rhombohedral Ba6Li12Mg7Cu14 (No. 166) was studied in ML-r2SCAN+rVV10, where its elastic constant C44 equals 12 GPa.
Within ML-DFT (r2SCAN), monoclinic Sr6Ca9YSi9N23 (No. 15) is found to have an elastic constant C44 of 66 GPa.
Within ML-r2SCAN+rVV10, triclinic C14H14N12O6Zn (No. 2) is found to have an elastic constant C44 of 10 GPa.
triclinic Ba2CrCoNi2As4 (No. 2) was studied in ML-DFT (r2SCAN), where its elastic constant C44 equals 35 GPa.
Within ML-DFT (r2SCAN), triclinic Ba4SrAgF11 (No. 1) is found to have an elastic constant C44 of 23 GPa.
TaCaNi2 (Pmc21) was studied in ML-DFT (r2SCAN), where its elastic constant C44 equals 37 GPa.
Within ML-DFT (r2SCAN), orthorhombic Y7In3 (No. 71) is found to have an elastic constant C44 of 32 GPa.
trigonal FeZrAsO6 (No. 163) was studied in ML-r2SCAN+U, where its elastic constant C44 equals 95 GPa.
Ti2TaPt (P21/m) was studied in ML-DFT (r2SCAN), where its elastic constant C44 equals 79 GPa.
Within ML-DFT (r2SCAN), orthorhombic TmFeCr2 (No. 63) is found to have an elastic constant C44 of 46 GPa.
Within ML-r2SCAN+U, double perovskite Pr2CoTiO6 is found to have an elastic constant C44 of 90 GPa.
Within ML-r2SCAN+rVV10, MnGe2F6 (C2/c) is found to have an elastic constant C44 of 11 GPa.
Within ML-DFT (r2SCAN), trigonal NaLi2CeSb2 (No. 164) is found to have an elastic constant C44 of 31 GPa.
Within ML-r2SCAN+U, triclinic ordered Sr0.5Ca0.5CoF4 (No. 2) is found to have an elastic constant C44 of 32 GPa.
monoclinic Sn2AsSe2 (No. 12) was studied in ML-DFT (r2SCAN), where its elastic constant C44 equals 22 GPa.
rhombohedral Ca3In2AgAu6 (No. 166) was studied in ML-DFT (r2SCAN), where its elastic constant C44 equals 16 GPa.
Within ML-DFT (r2SCAN), tetragonal Tm2Ni2Al (No. 127) is found to have an elastic constant C44 of 57 GPa.
rhombohedral Sr15La8Y12Au20 (No. 148) was studied in ML-DFT (r2SCAN), where its elastic constant C44 equals 15 GPa.
Within ML-DFT (r2SCAN), orthorhombic CaAgIn6 (No. 65) is found to have an elastic constant C44 of 11 GPa.
Within ML-DFT (r2SCAN), tetragonal AlIr3 (No. 139) is found to have an elastic constant C44 of 188 GPa.
Within ML-DFT (r2SCAN), tetragonal La5Ag4Zn (No. 123) is found to have an elastic constant C44 of 23 GPa.
Within ML-DFT (r2SCAN), monoclinic Dy3Y2O8 (No. 8) is found to have an elastic constant C44 of 60 GPa.
orthorhombic Sr8Te5Mo2N3 (No. 69) was studied in ML-r2SCAN+rVV10, where its elastic constant C44 equals 24 GPa.
Within ML-r2SCAN+rVV10, monoclinic Ca3SbP (No. 14) is found to have an elastic constant C44 of 26 GPa.